Estimates, from a fitted model

# ML-estimated modulus of compression [GPa]; ML-estimated Debye temperature [K]; ML-estimated thermal conductivity [W/mK]
Be4Ge2O9H2 = 78 630 7.3
Nb0.75P0.25 = 209 380 5.8
NdCo1.7Ir0.01As2 = 86 310 9.5
Au5CuCe3 = 79 160 11.1
CoTlC2N3F5 = 18.4 210 1.30
In5S8 = 60 250 2.56
Zn2CaAgF7 = 74 330 1.38
cubic perovskite CaKF3 = 50 420 4.36
CrK3ClO4 = 23.9 250 1.37
Nd2B6H6S15 = 24.7 260 1.62
Ga2Cr = 90 330 12.1
NdSb0.92Te0.08 = 61 230 8.6
Cs2Ta0.4Co0.6Cl6 (space group Fm-3m) = 13.7 140 0.58
Ni2Cu3Fe2S7 = 78 310 4.99
Eu0.8Ce0.2Pd3B0.32 = 134 230 12.9
InAs2H4PO7 = 29.6 280 1.24
Pd4Sb10.77Sn1.23 (space group Im-3) = 84 210 10.3
ordered ZrSi1.5Sn1.5 = 99 360 24.2
ScAsO4 (space group Cmcm) = 155 570 9.6
GaBrO = 28.9 230 4.62
TiSb3 = 79 270 7.0
PtZn4O6 = 170 380 3.18
Sr3Cr2(CO4)3 (space group Ia-3d) = 97 480 2.72
Cr4LiS8Sc = 86 370 2.84
TiN0.9306Pt0.0094 = 303 840 58
Na4HgAs2 = 24.3 200 1.52
Cu0.9Eu0.1O = 152 370 3.27
K0.2Sr0.8Fe2As2 = 62 270 2.54
Cd0.92Be0.08Te = 43.2 160 2.15
V6Sr3K2Te12S3 = 32.1 170 0.65
Al2BaSm2O7 = 157 530 3.16
Ge4Na10O13 = 54 420 3.85